Rough figures, taken from calculations and perturbed at random

Q: What does approximate HSE06 give for B on Al's site next to B on Al's site in wurtzite AlN (P63mc) (remark: some electrons of B_Al–B_Al(-2) may be the host's own)?
A: The pairing energy (energy cost of separating the pair) for (B_Al-B_Al)^-2 from B_Al^0 + B_Al^0 + 2 e⁻ is 0.52 eV.

Q: What does approximate HSE06 give for N on O's site next to Ta on Hf's site in HfZrO4 (Pc) (an ordered alloy)?
A: The (-1/0) acceptor level above the valence band is 4.78 eV.

Task: estimate the approximate HSE06 result for B on Ge's site next to a vacancy of Ge in zinc-blende SiGe (F-43m) (an ordered alloy) (remark: B_Ge–v_Ge(-1) can rearrange into a lower defect; B_Ge–v_Ge(-2) can rearrange into a lower defect).
Answer: (-2/-1) double acceptor level above the valence band 0.33 eV

Q: What does approximate HSE06 give for the (Ta_Hf–Sr_Hf) defect complex in polar orthorhombic hafnium dioxide (#29) (remark: some electrons of Sr_Hf–Ta_Hf(-4) may be the host's own; some electrons of Sr_Hf–Ta_Hf(-5) may be the host's own; Sr_Hf–Ta_Hf(-5) may not be converged)?
A: The (-5/-4) transition level above the valence band is 6.08 eV.

Q: What does approximate HSE06 give for the (V_Sr–F_O) defect complex in tetragonal strontium titanium oxide (remark: sensitive to the host's soft mode; the perfect host can distort, which the reference lacks; the host may rearrange around F_O–v_Sr(+2); a lower state of F_O–v_Sr(+2) may be missing)?
A: The (-1/+2) transition level above the valence band is 0.69 eV.

Task: estimate the approximate HSE06 result for diffusion of interstitial Ti in rutile germanium oxide (+2 charge state) (remark: At the highest saddle the closed shell isn't the lowest electronic state).
Answer: migration barrier along [0 0 1] 2.33 eV

Task: estimate the approximate HSE06 result for the (N_Si–B_Si) defect complex in diamond cubic elemental silicon.
Answer: pairing energy (energy cost of separating the pair) for neutral defects 1.23 eV

Q: What does approximate HSE06 give for diffusion of interstitial Fe in wurtzite gallium(III) nitride (+1 charge state, unpaired electrons: 3)?
A: The migration barrier within the (0 0 1) plane is 0.95 eV.

Q: What does approximate HSE06 give for the (Mg_Si–F_O) defect complex in alpha-quartz silicon dioxide?
A: The pairing energy (energy cost of separating the pair) for (F_O-Mg_Si)^-1 from F_O^+1 + Mg_Si^-2 is 3.74 eV.

Task: estimate the approximate HSE06 result for the (In_Ga–Ca_Ga) defect complex in monoclinic gallia.
Answer: pairing energy (energy cost of separating the pair) for (Ca_Ga-In_Ga)^+1 from Ca_Ga^+1 + In_Ga^0 -0.03 eV

Task: estimate the approximate HSE06 result for the (H_i–Y_Zr) defect complex in zirconium orthosilicate (#141).
Answer: pairing energy (energy cost of separating the pair) for neutral defects 5.57 eV

Task: estimate the approximate HSE06 result for the (Si_Y–F_O) defect complex in cubic yttrium(III) oxide (#206).
Answer: (-2/-1) double acceptor level above the valence band 5.7 eV

Task: estimate the approximate r2SCAN result for diffusion of interstitial Br in zircon-type hafnium orthosilicate (+1 charge state).
Answer: migration barrier along [0 0 1] 0.09 eV

Q: What does approximate HSE06 give for the (P_Si–C_Si) defect complex in 4H-carborundum (#186)?
A: The (-1/+1) transition level above the valence band is 3.23 eV.

Q: What does approximate HSE06 give for the (Mg_Zr–La_Zr) defect complex in monoclinic zirconium oxide (remark: the host may rearrange around La_Zr–Mg_Zr(+1); a lower state of La_Zr–Mg_Zr(+1) may be missing; the host may rearrange around Mg_Zr(+1))?
A: The pairing energy (energy cost of separating the pair) for (La_Zr-Mg_Zr)^+1 from La_Zr^0 + Mg_Zr^+1 is 0.94 eV.

Task: estimate the approximate HSE06 result for diffusion of interstitial P in bulk 2H-tungsten(IV) selenide (neutral, unpaired electrons: 1).
Answer: migration barrier within the (0 0 1) plane 1.79 eV